ML-r2SCAN gives Hf4MnCo2Si (P-1) a real part of the dielectric constant at a wavelength of 633 nm of 1.0.
ML-r2SCAN+rVV10 and r2SCAN gives Ba2PBr (R-3m, No. 166) a polaronic electron mass of 0.70 mₑ.